Estimated by a model fitted to DFT

formula & symmetry & system & functional & remark & result \\
\hline
wurtzite GaN & - & As-K pair (As_N–K_i) & ML-DFT-HSE06 & shallow levels aren't counted & (+2/+1) CTL above the VBM 0.05 eV \\
β-Ga2O3 & C2/m & K-Li pair (K_Ga–Li_i) & ML-DFT-HSE06 & shallow levels aren't counted & (+1/0) CTL above the VBM 1.11 eV \\